In0.9375Al0.0625As/AlP on GaAs(001); ML-HSE06 with spin–orbit coupling (remark: this method failed a lab check); valence band offset (In0.9375Al0.0625As relative to AlP) 1.16 eV
Mg2Zr3Al2Zn2Co2 [P63mc]; ML-r²SCAN; free-carrier plasma frequency 1.63 eV
In0.1875Al0.8125As0.625Sb0.375/cadmium selenide, coherently strained to (001)-oriented InAs0.4375P0.5625; ML-HSE06 with spin–orbit coupling (remark: this method failed a lab check); conduction band offset (CdSe relative to In0.1875Al0.8125As0.625Sb0.375) -1.10 eV
CaTi2O4 [Cmcm]; ML-r²SCAN+U; incompressibility 181 GPa